Surrogate-model predictions

ML-estimated HSE06 hybrid DFT gives Sc replacing Ga neighboring Te replacing N in hexagonal gallium nitride a binding energy Eb (positive if bound) for Sc_Ga⁰ + Te_N⁺² → (Sc_Ga–Te_N)⁺² of 0.23 eV.